# Predictions of a model fitted to DFT for known or invented materials (not first-principles results)

[ML-PBEsol] Mg6Zn2NO3 in R-3m: ρ(300 K) = 16.2 μΩ-cm
[ML-PBEsol + spin-orbit coupling] Cs3YGa11 in P63cm: ρ(300 K) = 89 μΩ-cm
[ML-r2SCAN] Li2PdPb in F-43m: ρ(300 K) = 13.3 μΩ-cm
[ML-r2SCAN] CoNi3As8 in R-3: ρ(300 K) = 30.8 μΩ-cm